Estimates from a network trained on simulations for known or invented materials.

Ce2Mn3Au9Ag7 (space group P-6) | ML-r2SCAN meta-GGA | heat of formation: -0.31 eV/atom
Li8GeO6 (space group P63cm) | ML-r2SCAN meta-GGA | ε∞ (r2SCAN): 2.73
Rb2Zn3SnP4 (space group Ibam) | ML-HSE06 hybrid DFT | estimated band-gap energy: 1.17 eV
Zr2SnHgCl12 (space group P-3m1) | ML-HSE06 hybrid DFT | estimated band-gap energy: 3.15 eV
Ru(0001) bonded to RuB2(110) (ruthenium diboride structure) | ML-r2SCAN+rVV10 (remark: this method failed a lab check) | W_sep: 4.80 J/m²
Ba2InO3Cl (space group P4/nmm) | ML-r2SCAN meta-GGA (remark: without LO-TO splitting) | highest phonon wavenumber at q = 0 (without LO–TO splitting): 594 cm⁻¹
crystalline Mo3TaN4/amorphous ZrO2, with 7 interfacial O atoms per nm² | ML-r2SCAN meta-GGA (remark: a learned potential made the glass; this method failed a lab check) | EWF: 5.10 eV
amorphous La70Si23Zr7 oxynitride with 40% N | ML-r2SCAN meta-GGA (remark: a learned potential made the glass) | E_form: -2.56 eV/atom